Estimated by a model fitted to DFT

| compound | functional | ideal work of separation [J m⁻²] |
|---|---|---|
| film of TiB2(0001) on Zn(0001) | ML-estimated r2SCAN+rVV10 | 3.4 |